Predictions of a model fitted to DFT (not first-principles results)

ML-HSE06 with spin–orbit coupling run on In0.8125Ga0.1875As/In0.0625Al0.5625Ga0.375As0.5Sb0.5 on InP(001) (remark: this method failed a lab check) finished: hole barrier from the first layer into the second = -0.08 eV
an ML model of the study of adsorption in HSE06+D4 (starting from r²SCAN's structures) run on (211) Co2B surface (I4/mcm) finished: adsorption energy of CO by HSE06+D4 = -2.07 eV
ML-r²SCAN and r²SCAN+rVV10 run on ThCuKO3 (Cmcm) finished: electronic permittivity = 3.70
ML-HSE06 on a learned potential's paths run on Sc2SiS3 (Cc), Sc vacancy diffusion, ion charge: 1, path: the easiest finished: migration barrier = 1.28 eV
ML-r²SCAN with HSE06 band edges run on LaSe on Si(001), with segregated Ir (remark: this method failed a lab check) finished: electron barrier = 0.56 eV
ML-r²SCAN+rVV10 run on monolayer MoSi2N4 on Sc(0001) finished: unrelaxed work of separation = 0.81 J/m²
ML-r²SCAN with HSE06 band edges run on YOHS (P2_1/m), point defect N_S (remark: further charges may be stable) finished: transition level above valence band (0/-1) = 1.27 eV
ML-r²SCAN+rVV10 run on cubic PdAs2(110)/cubic CaF2(110) interface (remark: this method failed a lab check) finished: work of separation = 0.37 J/m²
ML-HSE06 hybrid DFT run on glassy Al20.9Si17.8O49.6N11.6 (remark: a learned potential made the glass) finished: estimated gap with tail states = 4.59 eV
ML-GW (G0W0@HSE06) run on Y3P2N (P-31m) finished: estimated band gap = 0.51 eV
ML-r2SCAN meta-GGA run on glassy Zr-Ti-Mg-O (cation ratio Zr:Ti:Mg = 51:38:11) (remark: a learned potential made the glass) finished: static dielectric constant = 24.4
ML-r²SCAN+rVV10 run on glassy silver-antimony-tellurium-selenium (15 at.% Ag, 25 at.% Sb, 53 at.% Te and 7 at.% Se) (remark: a learned potential made the glass) finished: formation energy = 0.01 eV/atom
ML-r²SCAN+rVV10 run on Ce(111)/Zr-ended 211 MAX-structured Zr2SnC(0001) (remark: this method failed a lab check) finished: work of separation = 3.02 J/m²
ML-r²SCAN+rVV10 with HSE06 band edges run on cubic LaMg(100)/hexagonal MoSe2(0001) (remark: this method failed a lab check) finished: electron barrier = 0.49 eV
ML-r2SCAN meta-GGA run on Li3TaO4 (C2/c), neutral Ta vacancy, Ta-rich finished: formation energy = 14.61 eV
an ML model of the study of a defect (r²SCAN+rVV10, against HSE06's band edges) run on HgSe (P3_221), point defect Na_Hg (remark: further charges may be stable) finished: defect's formation energy in mid-gap, under the growth that favours it = 0.36 eV